A fitted model's guesses for known or invented materials (not first-principles results):

Formula	Symmetry	Case	Theory	Remark	Result
amorphous ZrO2 covered by largely disordered Sr3Ag	-	-	ML-r2SCAN	a learned potential made the glass	W_sep (unrelaxed) 3.2 J/m²
SiO2(001) (P41212)/Co2MnSi(111) (Fm-3m)	-	-	ML-r2SCAN+rVV10	this method failed a lab check	separation work 2.7 J/m²
O4SnTi	I41md	-	ML-r2SCAN, quasi-harmonic to first order	-	r2SCAN-calculated average linear thermal expansivity at T = 300 K 6 ×10⁻⁶ K⁻¹
BMoSe3 (0001) surface	P-3m1	from the bulk band edges	ML-r2SCAN	-	ionization potential (IP) 5.1 eV